At the ML-DFT-r2SCAN level, Y3Zn11 in Immm shows a largest phonon DOS gap of 2 1/cm.
At the ML-DFT-r2SCAN level, europium orthovanadate in P2/c shows a largest phonon DOS gap of 54 1/cm.